| formula | symmetry | case | theory | remark | result |
|---|---|---|---|---|---|
| V₃Sb/SiGe(100) | - | - | ML-r²SCAN | - | specific interface energy γ_i 1.0 J m-2 |
| Sn₂AgRh₅ | I4₁/amd, no. 141 | - | ML-GGA-PBEsol | - | estimated electronic band gap 0.0 eV |
| Nb₅PAu₂Se₉ | F4̄3m, no. 216 | neutral Se monovacancy, Se-rich | ML-r2SCAN+rVV10 | - | E_form 2.5 eV |
| Zr₃C₂O₂ | R3̄m, no. 166 | - | ML-HSE | - | estimated electronic band gap 0.3 eV |
| Al₄CdAs₄Se | R3m, no. 160 | Ti on the Al site | an ML model of the study of a defect (r2SCAN, against HSE06's band edges) | further charges may be stable | defect formation energy for a midgap Fermi level, minimized over the allowed atomic chemical potentials 1.6 eV |
| Au₂Nb₅S₁₃ | P4₂/m, no. 84 | - | ML-GGA-PBEsol | - | intrinsic resistivity at 300 K 148 μΩ·cm |
| GaAuO₂(101̄0) slab | P6₃/mmc, no. 194 | from the bulk band edges | ML-HSE | - | ionization potential (IP) 5.7 eV |
| germanium-arsenic-tellurium-sulfur glass (35 at.% Ge, 33 at.% As, 23 at.% Te and 9 at.% S) | - | - | ML-r2SCAN+D3 | a learned potential made the glass | estimated E_g excluding tail states 1.1 eV |
| Ga₂Cd₂S₅ | C2, no. 5 | As on the S site | an ML model of the study of a defect (r2SCAN, against HSE06's band edges) | further charges may be stable | defect formation energy for a midgap Fermi level, minimized over the allowed atomic chemical potentials 1.1 eV |
| Mg₃Al deposited on a-Al₂O₃ | - | - | ML-r²SCAN | a learned potential made the glass | unrelaxed work of adhesion 1.6 J m-2 |
| Co₂Mn₃F₁₂ | P6̄m2, no. 187 | - | ML-r2SCAN+rVV10 | - | estimated electronic band gap 0.2 eV |
| a-Al₀.₈Dy₀.₂O₁.₅ gate dielectric on 4H-SiC | - | - | ML-r2SCAN with hybrid band edges | a learned potential made the glass; this method failed a lab check; 4f levels left out | electron barrier height 0.9 eV |
| Hf₅CsN₆ | P6₃/mmc, no. 194 | - | ML-r²SCAN | - | modulus of elasticity in shear 104 GPa |
| ZrB₁₂/Ga₂AsSb(110) | - | - | ML-r2SCAN with HSE06 band edges | this method failed a lab check | E_c − E_F at the interface 0.0 eV |
| KPaP₂O₈ | P3̄m1, no. 164 | - | ML-HSE | - | estimated electronic band gap 4.2 eV |
| monolayer BiOI on Ag(100) | - | - | ML-r2SCAN+rVV10 with HSE06 band edges | this method failed a lab check | E_c − E_F at the interface -0.6 eV |